Values estimated by a neural network for materials that may not exist (not calculations)

HfO$_2$–La$_2$O$_3$–PbO–TeO$_2$ glass (55.2 mol% HfO$_2$, 22.7 mol% La$_2$O$_3$, 13.5 mol% PbO, 8.6 mol% TeO$_2$) was studied in ML-r²SCAN+rVV10 (remark: a learned potential made the glass), where its Young modulus equals 87 GPa. Within ML-r²SCAN+rVV10, amorphous Sb25Si20Te55 (remark: a learned potential made the glass) is found to have a Young modulus of 19.6 GPa. SiO$_2$–TiO$_2$–ZrO$_2$–La$_2$O$_3$ glass (29.7 mol% SiO$_2$, 30.8 mol% TiO$_2$, 29.7 mol% ZrO$_2$, 9.9 mol% La$_2$O$_3$) was studied in ML-r²SCAN+rVV10 (remark: a learned potential made the glass), where its Young modulus equals 97 GPa. Within ML-r²SCAN+rVV10, amorphous Ta66Si21Zr13 oxide (remark: a learned potential made the glass) is found to have a Young modulus of 87 GPa.